Estimates, from a fitted model

Columns: ML-estimated longitudinal sound velocity [km/s]; ML-estimated total thermal conductivity [W/(m K)]; ML-estimated formation enthalpy [eV/atom]; ML-estimated melting point [kelvins]
Na5Si3Zn2Al4As11, 4.27 1.72 -0.48 1167
ZrMoFe0.96Ru0.04, 5.4 14.1 -0.18 1799
Sr4Sb23, 2.98 5.4 -0.33 788
Nb4B7, 8.9 100 -0.77 3344
K0.17Rb0.83Cl, 3.18 1.71 -2.25 931
Y0.01Mg2.99Bi1.1Sb0.9 (space group P-3m1), 3.43 1.24 -0.41 1140
Ca0.32Sr0.68Co1.92As2 (space group I4/mmm), 4.44 12.4 -0.63 1382
SrZn2Fe2Se5, 3.76 1.21 -0.92 1336
Cd0.1Ti0.9 (space group P63/mmc), 5.7 9.3 -0.03 1612
Cr2NiC, 6.6 10.4 -0.12 1650
AlFe2C, 7.0 17.9 -0.17 1675
Li2Pb2SO6, 3.45 1.20 -1.73 1052
Cu2.82Ag0.18SbSe4 (space group I-42m), 3.90 1.97 -0.22 860
LuFe2Ga2, 4.48 11.6 -0.37 1437
Ga4Se3, 3.71 1.58 -0.59 958
Mo2CS (space group P63/mmc), 6.8 25.8 -0.38 1986
OTi2Co4Sb4, 5.3 3.25 -0.62 1339
SmWCo, 3.80 6.5 -0.05 1455
Pb(HO)2, 2.65 2.25 -1.02 688
Mn3MoO6, 5.9 2.29 -2.04 1547
Li0.098Sc1.12Sb0.9Ir0.882, 4.58 3.70 -1.00 1864
ZrCo0.9Na0.1Sb, 5.2 7.7 -0.71 1781
BiGeTe3, 2.66 0.71 -0.18 840
CaErAgTe3, 3.28 0.84 -1.28 1413